Predictions of a model fitted to DFT for materials that may not exist.

SrIr6B4 (P6/mmm) was studied in ML-DFT (r2SCAN), where its bulk modulus B equals 244 GPa.
Ba2 Hf1 K1 O7 Ta1 (P4/nmm, #129) was studied in ML-hybrid DFT (HSE06), where its predicted E_g equals 3.89 eV.
Within ML-DFT (r2SCAN), the a-Al2O3–PtMg interface (remark: a learned potential made the glass; this method failed a lab check) is found to have a metal gate effective work function of 3.72 eV.
Within ML-hybrid DFT (HSE06), Cd vacancy in CdSnSe2 (P21) (remark: further charges may be stable) is found to have an acceptor ionization energy (0/−1) of 0.22 eV.
Within ML-PBEsol + SOC, Au3 Si1 (C2/m, #12) is found to have an electron-phonon resistivity at 300 K of 23.4 μΩ cm.
Within ML-DFT (r2SCAN), Al3 Co6 In2 Ni9 Sc20 (P2/m, #10) is found to have a predicted E_g of 0.00 eV.
Within ML-r²SCAN+rVV10, amorphous (Bi2O3)0.53(Nb2O5)0.34(Ta2O5)0.13 (remark: a learned potential made the glass) is found to have an E_form of -2.23 eV/atom.
tetragonal ZrS(001) on cubic KMgF3(100) was studied in ML-r²SCAN+rVV10 with HSE06 band edges (remark: this method failed a lab check), where its electron injection barrier equals 3.59 eV.
Cu2 Ti1 (I4/mmm, #139) was studied in ML-DFT (r2SCAN) (remark: without LO-TO splitting), where its highest optical phonon frequency at Γ equals 284 cm-1.
Within ML-r²SCAN+rVV10, cubic CaTe(100) grown on cubic BP(111)B (remark: this method failed a lab check) is found to have a work per unit area to separate the interface into two free surfaces of 0.81 J/m^2.
the Ir(001)–Sr-ended SrMoO3(001) interface was studied in ML-r²SCAN+rVV10 (remark: this method failed a lab check), where its reversible work per unit area to separate the interface into two free surfaces equals 2.02 J/m^2.
Within ML-DFT (r2SCAN), Ge1 S2 Se1 Y4 (P2/m, #10) is found to have a modulus of elasticity in shear of 54 GPa.
The neutral point defect V_Se in Se1 Te3 Zn4 (P-43m, #215) (Se-rich chemical potentials) was studied in ML-r²SCAN+rVV10, where its formation enthalpy equals 3.97 eV.
Within ML-r²SCAN+rVV10, Ca9 Cs3 Pd4 Pt6 (P-4m2, #115) is found to have a formation energy of -0.61 eV/atom.
Sn as a dilute alloying solute in Y (Fm-3m, #225) was studied in ML-DFT (r2SCAN), where its solution energy relative to the elemental solute equals -1.79 eV.
Within ML-hybrid DFT (HSE06), a (010)-oriented surface of In1 Mn1 O5 Y1 (Pbam, #55) (from the bulk band edges) is found to have a valence band maximum below the vacuum level of 7.65 eV.